Estimated by a model fitted to DFT

monoclinic ZrO2 in P21/c, As on O's site next to Si on Zr's site by ML-HSE06 (remark: shallow levels aren't counted) -> (+/-) CTL below the CBM 2.57 eV
4H-silicon carbide, complex formed by substitutional beryllium on the silicon site and substitutional vanadium on the silicon site by estimated HSE06 (remark: shallow levels aren't counted) -> (-/2-) CTL below the CBM 1.18 eV
low quartz (silica), complex formed by substitutional tellurium on the oxygen site and substitutional yttrium on the silicon site by ML-estimated HSE06 (remark: shallow levels aren't counted) -> (+/0) CTL below the CBM 4.96 eV
monoclinic hafnium oxide in P2$_1$/c, monoclinic, complex formed by substitutional tin on the hafnium site and a manganese interstitial by ML-predicted HSE06 (remark: shallow levels aren't counted) -> (5+/4+) CTL below the CBM 5.06 eV